Machine-learning estimates, not calculations

With estimated HSE06, we obtain for the +2 state of Mn(i) in SnO (tetragonal) a migration barrier of 0.65 eV.

With surrogate HSE06, we obtain for C at a site normally held by S directly beside an extra Cu atom between lattice sites in zinc-blende ZnS a binding energy (positive if they attract) (C_S(0) + Cu_i(+1) → C_S–Cu_i(+1)) of 1.2 eV.